README: all listed values are machine-learned estimates of what the stated method would give and should not be cited as calculations or measurements. Some random noise has been added.

The ML-estimated r2SCAN data give the segregation energy (energy change on moving the dopant from inside the semiconductor to its most stable interface site) for an extra Zr atom between lattice sites at the interface of Si(001) with an overlayer of amorphous SiO2 (remark: an idealized interface; a learned potential made the glass) as 0.08 eV.
The interface segregation energy (lowest-energy interface site minus semiconductor bulk site) obtained with ML-estimated r2SCAN for Nb at an interstitial site at the junction of CaAg and Ge(001) (remark: an idealized interface) is about -2.62 eV.
For a single Hf interstitial sitting between the NbIr film and the Si(001) surface (remark: an idealized interface), the interface segregation energy (lowest-energy interface site minus semiconductor bulk site) expected from ML-estimated r2SCAN is -3.6 eV.
System: BeAu (relaxed from COD 1510595) on Si(111) with interstitial Ta at the interface (remark: an idealized interface); functional: ML-estimated r2SCAN; segregation energy per dopant atom: -2.3 eV.
ML-estimated r2SCAN energy of segregation (dopant at the optimal interface site minus dopant in the semiconductor) for a single Cl interstitial at the Si(110) face beneath a layer of BaGe6 (remark: an idealized interface): -5.2 eV.
For the interfacial segregation energy of Au (fcc) on SiGe(001) with the Se-on-Si substitution at the interface (remark: an idealized interface), ML-estimated r2SCAN yields -1.8 eV.
As for the Mo_i defect at the buried interface of YB2 (relaxed from COD 1510853)-covered Ge(001) (remark: an idealized interface), the dopant segregation energy (positive if the dopant prefers the semiconductor interior to every interface site) with ML-estimated r2SCAN comes out at -2.77 eV.
Applied to the Zr3Au (relaxed from COD 1510331)/Ge(001) interface with a single Mg atom replacing Ge (remark: an idealized interface), ML-estimated r2SCAN gives the bulk-to-interface transfer energy (dopant energy at the best interface site minus that in the semiconductor) as -2.39 eV.
Q: What is the ML-estimated r2SCAN dopant segregation energy for a single Be atom replacing Si in the interfacial region of RhSi/Si(110) (remark: an idealized interface)? A: -2.03 eV.
